Machine-learning estimates, not calculations

Q: What does estimated r²SCAN+rVV10 give for tetragonal Nb5Te4(110) on CsCl-type SmRh(100)?
A: The work of separation is 2.1 J/m2.

Q: What does estimated r²SCAN+rVV10 give for fluorite ThO2(110) on orthorhombic CsS(011)?
A: The work of separation is 0.6 J/m2.

Q: What does estimated r²SCAN+rVV10 give for CoAl(110) on ZrSi2(001) (C49 structure) (remark: this method has passed no lab check, and failed one on pairs that react)?
A: The work of separation is 3.05 J/m2.

Task: estimate the estimated r²SCAN+rVV10 result for Td-WTe2(001) on cubic Rb2PtCl6(111) (remark: this method failed a lab check: work of separation).
Answer: work of separation 0.28 J/m2

Task: estimate the estimated r²SCAN+rVV10 result for orthorhombic CaTi2O4(001) on tetragonal SrO2(001) (remark: this method failed a lab check: work of separation).
Answer: work of separation 1.24 J/m2

Task: estimate the estimated r²SCAN+rVV10 result for Cu3Au(111) on OsO2(110) (rutile structure) (remark: this method has passed no lab check, and failed one on pairs that react).
Answer: work of separation 1.71 J/m2

Task: estimate the estimated r²SCAN+rVV10 result for P-3m1 Ta2C(0001) on Pnma BaCl2(001) (remark: this method failed a lab check: work of separation).
Answer: work of separation 0.7 J/m2

Task: estimate the estimated r²SCAN+rVV10 result for TaN(11-20) [P-62m] on rhombohedral NiS(11-20).
Answer: work of separation 0.85 J/m2

Task: estimate the estimated r²SCAN+rVV10 result for rhombohedral LaCuO3(11-20) on rhombohedral RbSmSe2(10-14) (remark: this method failed a lab check: work of separation).
Answer: work of separation 1.19 J/m2

Q: What does estimated r²SCAN+rVV10 give for Y(0001) bonded to β-gallia-type Al2O3(100) (remark: this method failed a lab check: a work of adhesion's change between two substrates)?
A: The work of separation is 0.91 J/m2.

Task: estimate the estimated r²SCAN+rVV10 result for tetragonal V5Si3(110) on β′-NbRu(110).
Answer: work of separation 4.82 J/m2

Task: estimate the estimated r²SCAN+rVV10 result for orthorhombic PdSi(011) on monoclinic Te2O5(001) (remark: this method failed a lab check: work of separation).
Answer: work of separation 1.56 J/m2

Q: What does estimated r²SCAN+rVV10 give for cubic VN(100) on β-Mo2N(100)?
A: The work of separation is 3.84 J/m2.

Q: What does estimated r²SCAN+rVV10 give for Pm-3m YbPd(110) on Fm-3m Al(111)?
A: The work of separation is 2.3 J/m2.

Q: What does estimated r²SCAN+rVV10 give for R-3m Y2C(0001) on P21/c MoO2(10-1)?
A: The work of separation is 3.08 J/m2.

Q: What does estimated r²SCAN+rVV10 give for R-3m HgIn(11-20) on P6/mmm YbSi2(11-21)?
A: The work of separation is 1.35 J/m2.

Q: What does estimated r²SCAN+rVV10 give for orthorhombic Cu3Ge(100) on monoclinic NbSb2(10-1)?
A: The work of separation is 1.29 J/m2.

Q: What does estimated r²SCAN+rVV10 give for η′-Cu6Sn5(100) on cubic FeNi3(110)?
A: The work of separation is 3.17 J/m2.

Task: estimate the estimated r²SCAN+rVV10 result for Fm-3m ScS(100) on P21/c Pd7Se2(10-1).
Answer: work of separation 2.18 J/m2

Q: What does estimated r²SCAN+rVV10 give for fcc Pt(100) on bcc Li(100)?
A: The work of separation is 4.08 J/m2.

Q: What does estimated r²SCAN+rVV10 give for trigonal Ti3O(10-10) on TiO2(101) [I4_1/amd] (remark: this method failed a lab check: work of separation)?
A: The work of separation is 2.62 J/m2.

Task: estimate the estimated r²SCAN+rVV10 result for P-6m2 MoP(0001) on F-43m InP(111)B (remark: this method failed a lab check: work of separation).
Answer: work of separation 4.12 J/m2

Q: What does estimated r²SCAN+rVV10 give for hexagonal Zr5Si3(10-10) on orthorhombic SrHfO3(001) (remark: this method failed a lab check: work of separation)?
A: The work of separation is 2.32 J/m2.

Q: What does estimated r²SCAN+rVV10 give for cubic TiW(110) [bcc (110)] on cubic BaF2(110) (remark: this method failed a lab check: work of separation)?
A: The work of separation is 1.01 J/m2.

Task: estimate the estimated r²SCAN+rVV10 result for Be(0001) bonded to NbN(001) (remark: this method has passed no lab check, and failed one on pairs that react).
Answer: work of separation 2.09 J/m2

Q: What does estimated r²SCAN+rVV10 give for tetragonal MoSi2(001) on rhombohedral Th3N4(0001) (remark: this method failed a lab check: work of separation)?
A: The work of separation is 2.28 J/m2.

Task: estimate the estimated r²SCAN+rVV10 result for R-3m PdCoO2(01-12) on R-3m NaHF2(01-12) (remark: this method failed a lab check: work of separation).
Answer: work of separation 0.59 J/m2

Q: What does estimated r²SCAN+rVV10 give for Pm-3m YB6(110) on Pm-3m KZnF3(110) (remark: this method failed a lab check: work of separation)?
A: The work of separation is 1.46 J/m2.

Task: estimate the estimated r²SCAN+rVV10 result for antifluorite K2Te(110) on cubic ZnAl2O4(110).
Answer: work of separation 0.8 J/m2

Task: estimate the estimated r²SCAN+rVV10 result for WC-type MoP(10-11) on hexagonal Cr2AlC(0001).
Answer: work of separation 4.83 J/m2

Q: What does estimated r²SCAN+rVV10 give for fcc Rh(100) on tetragonal SrMoO4(101) (remark: this method failed a lab check: work of separation)?
A: The work of separation is 0.88 J/m2.

Q: What does estimated r²SCAN+rVV10 give for L10 MnPt(101) on cubic ZrO2(111) (remark: this method failed a lab check: work of separation)?
A: The work of separation is 1.2 J/m2.